Estimates for ideal, clean interfaces

platinum (100) [Fm-3m] on an YZn (100) [Pm-3m] substrate / ML-estimated r2SCAN+rVV10 / work of separation: 5.24 J/m^2